Surrogate-model predictions

{"compound": "ilmenite-type MgTiO3 (0001) covered by Ce (001)", "method": "estimated r²SCAN+rVV10", "remark": "this method failed a lab check: a work of adhesion's change between two substrates", "ideal work of separation [J m⁻²]": 1.63}